Estimates, from a fitted model

Columns: ML-estimated atomic volume [Å³]; ML-estimated hardness [GPa]; ML-estimated thermal conductivity [W/m·K]
Sm3InO: 23 3.91 19
CoHI3: 29 1.30 1.2
monoclinic KAlCaP2 (P2_1/c, #14): 25 3.81 2.8
SnH6C4Se2N2: 14.2 1.48 2.0
SbAsIr: 19.4 9.4 12
ZrH3CO5: 10.1 2.63 2.2
SrCo2(BO3)2: 11.2 7.1 3.3
SrSm2ZnO5: 13.9 7.6 2.0
Sr5Yb8Zn4O21: 13.1 8.3 2.7
SrH6S2P4O16: 11.8 2.49 1.4
LiSb2WO6: 14.1 3.94 2.0
Na2PtS2: 20 1.89 1.9
triclinic Ta17FeRu5O16 (P-1, #2): 13.0 12.1 2.8
Lu2GaSbO7: 11.7 14.3 2.0
Ca3Ti0.9Ge2.1Ru2O12: 11.9 9.4 2.5
K3AlGe2O7: 15.5 4.53 2.0